Crystal & Method & Remark & Work of adhesion (W$_{ad}$) [J m⁻²] \\
\hline
bilayer ThI2Te2 & ML-r2SCAN+rVV10 & this method failed a lab check & 0.22 \\
two-layer NaVI$_{6}$ & ML-r2SCAN+rVV10 & this method failed a lab check & 0.26 \\
bilayer PtAsS & ML-r2SCAN+rVV10 & this method failed a lab check & 0.45 \\
two-layer TcO$_{3}$F & ML-r2SCAN+rVV10 & this method failed a lab check & 0.28 \\
two-layer ReSSe & ML-r2SCAN+rVV10 & this method failed a lab check & 0.34 \\
two-layer InTeBr & ML-r2SCAN+rVV10 & this method failed a lab check & 0.20 \\
bilayer HgAl2S4 & ML-r2SCAN+rVV10 & this method failed a lab check & 0.36 \\
two-layer MgPTe$_{3}$ & ML-r2SCAN+rVV10 & this method failed a lab check & 0.25 \\
bilayer Sn2Ta2S5 & ML-r2SCAN+rVV10 & this method failed a lab check & 0.37 \\
bilayer MnV2F12 & ML-r2SCAN+rVV10 & this method failed a lab check & 0.27 \\
two-layer Ta$_{2}$Se$_{3}$ & ML-r2SCAN+rVV10 & this method failed a lab check & 0.36 \\
two-layer FeSe$_{2}$ & ML-r2SCAN+rVV10 & this method failed a lab check & 0.42 \\
two-layer AlI$_{3}$ & ML-r2SCAN+rVV10 & this method failed a lab check & 0.17 \\
two-layer Mn$_{2}$I$_{2}$Te$_{5}$ & ML-r2SCAN+rVV10 & this method failed a lab check & 0.33 \\
two-layer VNi$_{2}$Te$_{2}$ & ML-r2SCAN+rVV10 & this method failed a lab check & 0.38 \\
two-layer Fe$_{2}$Si$_{2}$O$_{5}$(OH)$_{4}$ & ML-r2SCAN+rVV10 & this method failed a lab check & 0.48 \\
two-layer CoC$_{2}$N$_{2}$S$_{2}$ & ML-r2SCAN+rVV10 & this method failed a lab check & 0.22 \\
bilayer Ni2SbTe2 & ML-r2SCAN+rVV10 & this method failed a lab check & 0.42 \\
two-layer LaCuP$_{2}$Se$_{6}$ & ML-r2SCAN+rVV10 & this method failed a lab check & 0.27 \\
two-layer PdS & ML-r2SCAN+rVV10 & this method failed a lab check & 0.50 \\
two-layer NbCo$_{2}$Te$_{2}$ & ML-r2SCAN+rVV10 & this method failed a lab check & 0.38 \\
two-layer Cd$_{3}$In$_{2}$S$_{6}$ & ML-r2SCAN+rVV10 & this method failed a lab check & 0.43 \\
bilayer PtTe & ML-r2SCAN+rVV10 & this method failed a lab check & 0.71 \\
two-layer BiSe$_{2}$ & ML-r2SCAN+rVV10 & this method failed a lab check & 0.34 \\
two-layer ZrTeSe$_{4}$ & ML-r2SCAN+rVV10 & this method failed a lab check & 0.27 \\
two-layer CrSe$_{2}$ & ML-r2SCAN+rVV10 & this method failed a lab check & 0.44 \\
two-layer CrO$_{2}$F$_{2}$ & ML-r2SCAN+rVV10 & this method failed a lab check & 0.25 \\
bilayer PbBi2Te2S2 & ML-r2SCAN+rVV10 & this method failed a lab check & 0.29 \\
two-layer MnBi$_{2}$Te$_{4}$ & ML-r2SCAN+rVV10 & this method failed a lab check & 0.30 \\
two-layer RhSe & ML-r2SCAN+rVV10 & this method failed a lab check & 0.54 \\
bilayer Pt(NH)2 & ML-r2SCAN+rVV10 & this method failed a lab check & 0.57 \\
two-layer TeO$_{2}$ & ML-r2SCAN+rVV10 & this method failed a lab check & 0.45 \\